Estimates for ideal, clean interfaces

L12 HfIr3 (100) grown on tetragonal InGaP2 (112) [zincblende (110)]
functional: ML-predicted r2SCAN+rVV10
remark: this method failed a lab check: work of separation
work of separation: 3.94 J/m²

hexagonal NdGa2 (10-12) grown on β-BeO2H2 (011)
functional: ML-predicted r2SCAN+rVV10
remark: this method failed a lab check: work of separation
work of separation: 1.19 J/m²

bcc V (110) grown on half-Heusler LiZnP (110)
functional: ML-predicted r2SCAN+rVV10
remark: this method failed a lab check: work of separation
work of separation: 3.11 J/m²

D0a TaNi3 (100) grown on hcp Tl (0001)
functional: ML-predicted r2SCAN+rVV10
work of separation: 2.19 J/m²

cubic Co2MnSi (110) grown on cubic CaSe (100)
functional: ML-predicted r2SCAN+rVV10
remark: this method failed a lab check: work of separation
work of separation: 0.85 J/m²

Pm-3m AuZn(110) on P-62m Pt2Ge(11-21)
functional: ML-predicted r2SCAN+rVV10
work of separation: 2.53 J/m²

antiperovskite Ti3AlN (100) grown on orthorhombic PdP2O6 (010)
functional: ML-predicted r2SCAN+rVV10
remark: this method failed a lab check: work of separation
work of separation: 1.64 J/m²

cubic ScAl3 (100) grown on orthorhombic BaH2 (100)
functional: ML-predicted r2SCAN+rVV10
remark: this method failed a lab check: work of separation
work of separation: 1.23 J/m²

F-43m NiMnSb(100) on Fm-3m Co(111)
functional: ML-predicted r2SCAN+rVV10
work of separation: 3.61 J/m²

tetragonal W5Si3 (101) grown on trigonal AlPO4 (10-10)
functional: ML-predicted r2SCAN+rVV10
remark: this method failed a lab check: work of separation
work of separation: 1 J/m²

cubic Fe3O4 (100) grown on delafossite PtCoO2 (0001)
functional: ML-predicted r2SCAN+rVV10
work of separation: 3.35 J/m²

cubic HoTl (111) grown on cubic Ir (111)
functional: ML-predicted r2SCAN+rVV10
work of separation: 3.78 J/m²

cubic Li2AgSb (110) grown on tetragonal CuGaS2 (101)
functional: ML-predicted r2SCAN+rVV10
work of separation: 0.91 J/m²

Ir(111) on TaN-ended TaN(10−11) (tungsten carbide structure)
functional: ML-predicted r2SCAN+rVV10
remark: this method has passed no lab check, and failed one on pairs that react
work of separation: 3.83 J/m²

Os(0001) on NiGe(210) (MnP structure)
functional: ML-predicted r2SCAN+rVV10
remark: this method has passed no lab check, and failed one on pairs that react
work of separation: 3.37 J/m²

AlB2-type YbSi2 (10-11) grown on bcc W (111)
functional: ML-predicted r2SCAN+rVV10
work of separation: 3.78 J/m²

tetragonal ZnCN2 (110) grown on cubic Ca3SnO (110)
functional: ML-predicted r2SCAN+rVV10
work of separation: 1.19 J/m²

Cmcm Pd3S(001) on Pm-3m Ba3SnO(110)
functional: ML-predicted r2SCAN+rVV10
work of separation: 2.2 J/m²

MoC (10−11)–Fe (110) interface
functional: ML-predicted r2SCAN+rVV10
remark: this method has passed no lab check, and failed one on pairs that react
work of separation: 4.35 J/m²

tetragonal W5Si3 (110) grown on cubic BeS (110)
functional: ML-predicted r2SCAN+rVV10
remark: this method failed a lab check: work of separation
work of separation: 1.29 J/m²

Pbcn Mo2C(010) on P42/mnm Ti2N(111)
functional: ML-predicted r2SCAN+rVV10
work of separation: 4.59 J/m²

C15 ZrW2 (110) grown on orthorhombic Y3Ge5 (010)
functional: ML-predicted r2SCAN+rVV10
work of separation: 3.41 J/m²

hexagonal V2AlC (0001) grown on hexagonal perovskite Ba5Nb4O15 (0001)
functional: ML-predicted r2SCAN+rVV10
remark: this method failed a lab check: work of separation
work of separation: 2.01 J/m²

orthorhombic HfSi (210) grown on tetragonal Ca3BN3 (110)
functional: ML-predicted r2SCAN+rVV10
remark: this method failed a lab check: work of separation
work of separation: 1.35 J/m²